Estimates for ideal, clean interfaces

[ML-r2SCAN+rVV10] Pm-3m HoTl(100) on Fm-3m Rh(111): work of separation = 4.52 J m⁻²
[ML-r2SCAN+rVV10] P-6m2 WC(10-11) on Pnma GeS(100) (remark: this method failed a lab check: work of separation): work of separation = 2.15 J m⁻²
[ML-r2SCAN+rVV10] Ta(110) deposited on CsAu(110) (remark: this method failed a lab check: work of separation): work of separation = 1.62 J m⁻²
[ML-r2SCAN+rVV10] HoMg(100) deposited on hexagonal Si3N4(10-10) (remark: this method failed a lab check: work of separation): work of separation = 3.45 J m⁻²
[ML-r2SCAN+rVV10] Ta2Se(001) deposited on LaRu2(100): work of separation = 1.48 J m⁻²
[ML-r2SCAN+rVV10] Pd3Sn(111) deposited on SnSb2Te4(0001) (remark: this method failed a lab check: work of separation): work of separation = 1.06 J m⁻²
[ML-r2SCAN+rVV10] Cr3C2(001) deposited on CaZrO3(010) (remark: this method failed a lab check: work of separation): work of separation = 2.24 J m⁻²
[ML-r2SCAN+rVV10] Y2C(0001) deposited on NaF(100) (remark: this method failed a lab check: work of separation): work of separation = 0.42 J m⁻²
[ML-r2SCAN+rVV10] Zr2Se(100) deposited on PtSi(101): work of separation = 2.21 J m⁻²
[ML-r2SCAN+rVV10] Pm-3m HoRh(110) on P212121 Ag2SiO3(010) (remark: this method failed a lab check: work of separation): work of separation = 3.03 J m⁻²
[ML-r2SCAN+rVV10] BaNbO3(100) deposited on WC(11-20): work of separation = 2.88 J m⁻²
[ML-r2SCAN+rVV10] LaPb3(100) deposited on Bi2Se3(0001) (remark: this method failed a lab check: work of separation): work of separation = 0.92 J m⁻²
[ML-r2SCAN+rVV10] WO3(001) deposited on Gd2Ti2O7(100): work of separation = 1.06 J m⁻²
[ML-r2SCAN+rVV10] Pbam Y4C5(010) on P-421c Pd4Se(100): work of separation = 3.4 J m⁻²
[ML-r2SCAN+rVV10] I-42m Cu2CdSnTe4(001) on F-43m BP(100): work of separation = 1.08 J m⁻²
[ML-r2SCAN+rVV10] Zr2Si(101) deposited on SrO(100) (remark: this method failed a lab check: work of separation): work of separation = 1.16 J m⁻²